These calculated values have been blurred a little, so none is exact

crystal & system & method & binding energy for all-neutral constituents [eV] \\
\hline
β-Ga2O3 & Hf_Ga-S_O pair & approximate HSE06 & -0.32 \\